Predictions of a model fitted to DFT for possibly hypothetical materials (not simulated directly).

AcF₁₂Ga₂NaRb₂ (C2/c) was studied in ML-r2SCAN meta-GGA, where its me* equals 0.57 mₑ.
LaAuGeS3 (Cmcm) was studied in ML-r2SCAN meta-GGA, where its me* equals 0.47 mₑ.
Al₄K₂SnTe₈ (C2) was studied in ML-r2SCAN meta-GGA, where its me* equals 0.72 mₑ.
HfHg₂O₃ (P2₁/m) was studied in ML-r2SCAN+rVV10, where its me* equals 0.45 mₑ.